{"formula": "BaLaLiTeSe2", "sg": "Cmcm", "xc": "ML-r2SCAN and r2SCAN+rVV10", "static dielectric constant κ": 13}
{"formula": "barium yttrium oxide", "sg": "P2_1/c", "xc": "ML-r²SCAN", "static dielectric constant κ": 21}
{"formula": "Mg2CdZn2S5", "sg": "Cmc2_1", "xc": "ML-r²SCAN", "static dielectric constant κ": 8}
{"formula": "YScS3", "sg": "P31c", "xc": "ML-r2SCAN+U, with HSE06's ε∞", "static dielectric constant κ": 17}
{"formula": "MgSnF4", "sg": "C2/c", "xc": "ML-r²SCAN", "static dielectric constant κ": 24}
{"formula": "ZnCd7Te8", "sg": "P312", "xc": "ML-r2SCAN and r2SCAN+rVV10", "static dielectric constant κ": 11}
{"formula": "Cs2CdSn", "sg": "Cmcm", "xc": "ML-r²SCAN", "static dielectric constant κ": 14}
{"formula": "CaSn3Ta2O12", "sg": "C2/c", "xc": "ML-r2SCAN and r2SCAN+rVV10", "static dielectric constant κ": 22}
{"formula": "Sm3UO6(BO3)", "sg": "P4_322", "xc": "ML-r²SCAN", "static dielectric constant κ": 14}
{"formula": "Ce3TeBrO3", "sg": "P2_1/c", "xc": "ML-r2SCAN+U and HSE06", "static dielectric constant κ": 20}
{"formula": "Ag8GaAl7O16", "sg": "P1", "xc": "ML-r2SCAN and HSE06", "static dielectric constant κ": 9}
{"formula": "Ba35CaZnO37", "sg": "P63/mmc", "xc": "ML-r²SCAN", "static dielectric constant κ": 32}